| Crystal | Theory | Remark | Unrelaxed work of separation [J/m²] |
|---|---|---|---|
| crystalline AlTaC2 on amorphous HfO2 with 4.5 O/nm² between them | ML-r2SCAN meta-GGA | a learned potential made the glass | 3.40 |
| film of Cd on a-HfO2 | ML-r2SCAN meta-GGA | a learned potential made the glass | 0.47 |